* Ca4Ga13Au3 (R-3, rhombohedral), calcium–gold anti-site defect pair, charge: 0: ML-r²SCAN energy to exchange two nearby atoms 2.01 eV
* Na2MnGe2S6 (010) (Cc, monoclinic): ML-r²SCAN ionization energy 5.23 eV
* amorphous La0.54Nb0.39Si0.07O1.93: ML-r2SCAN+rVV10 (remark: a learned potential made the glass) formation energy -3.40 eV/atom
* ScZrInB3 (0001) (P-3m1, trigonal): ML-r²SCAN surface energy 0.68 J/m²